Surrogate-model predictions for materials that may not exist (not simulated directly):

Pt$_{3}$In/BAs(001) was studied in ML-r2SCAN meta-GGA, where its interfacial energy equals 0.41 J/m^2.

Within ML-PBE0, Zr on Bi's site in Lu3BiO6 [R-3] (remark: further charges may be stable) is found to have a (+/0) level relative to the valence band maximum of 3.05 eV.

O vacancy diffusion in thallium metaborate (TlBO$_{2}$) [Pnma, No. 62] (ion charge: -2, path: the easiest) was studied in ML-r2SCAN on a learned potential's paths, where its E$_{m}$ equals 0.49 eV.

Cs$_{2}$Ni$_{2}$RhS$_{4}$ [Fmmm, No. 69] was studied in ML-r2SCAN+rVV10, where its estimated energy band gap equals 0.23 eV.

CuPd(110) on top of Ti-terminated Ti$_{2}$AlN(0001) was studied in ML-r2SCAN+rVV10 (remark: this method failed a lab check), where its interfacial work of separation equals 5.04 J/m^2.

Within ML-r2SCAN+rVV10, a film of V(100) [Im$\bar{3}$m] on SiS$_{2}$(010) [Ibam] (remark: this method failed a lab check) is found to have an interfacial work of separation of 3.03 J/m^2.

a LaSn$_{3}$(100) [Pm$\bar{3}$m] contact to La$_{2}$O$_{2}$S(0001) [P$\bar{3}$m1] was studied in ML-r2SCAN+rVV10 with HSE06 band edges (remark: this method failed a lab check), where its n-type barrier height equals 0.98 eV.

the CuGaSe$_{2}$(110) [I$\bar{4}$2d]/Ag$_{2}$GeO$_{3}$(001) [P2$_{1}$2$_{1}$2$_{1}$] heterointerface was studied in ML-r2SCAN+rVV10 with HSE06 band edges, where its band offset VBM(CuGaSe$_{2}$) − VBM(Ag$_{2}$GeO$_{3}$) equals 0.67 eV.